# Machine-learning estimates for real and hypothetical materials (not first-principles results)

TlIn3Al8P12 [P1] by ML-hybrid DFT (HSE06) → estimated bandgap 2.24 eV
Tl2CrGeO4 [Pmn21] by ML-DFT (r2SCAN) → effective mass of a hole (m*h) 3.6 m_0
strontium zinc tungsten oxide Sr7ZnW16O48 [Cm], (001) facet by ML-r2SCAN+U+rVV10 → ionization potential 4.18 eV
CdGeAs2 [I-42d] by ML-r2SCAN+rVV10, quasi-harmonic to first order → average linear CTE at 300 K (r2SCAN) 6.0 ×10⁻⁶ K⁻¹
monolayer BiOI on MoSi2(110) by ML-r2SCAN+rVV10 with HSE06 band edges (remark: this method failed a lab check) → ΦBn -0.61 eV
Sc4GeTe3 [Pm-3m] by ML-DFT (r2SCAN) → elastic shear modulus 42.2 GPa
strontium plutonium vanadium oxide SrPu3V4O16 [P-4m2] by ML-DFT (r2SCAN) → E_form -3.08 eV/atom
indium phosphide/In0.1875Al0.75Ga0.0625As0.1875Sb0.8125 interface on a (001) InP substrate by ML-HSE06+SOC (remark: this method failed a lab check) → CBO (second layer relative to the first layer) 0.61 eV
AlMn3 [P63/mmc], neutral Al vacancy, Al-rich by ML-DFT (r2SCAN) → formation enthalpy 2.54 eV
a-AlBOxNy (Al:B = 57:43, O:N = 72:28) by ML-r2SCAN with HSE06's shift (remark: a learned potential made the glass; this method failed a lab check) → estimated optical band gap Eg from the Tauc plot 5.34 eV
intermetallic KPtIn2 [P-3m1], (0001) facet by ML-r2SCAN+rVV10 → work function φ 1.98 eV
SrGeO2(OH)2 [Fdd2] by ML-DFT (r2SCAN) → CBM effective mass 0.43 m_0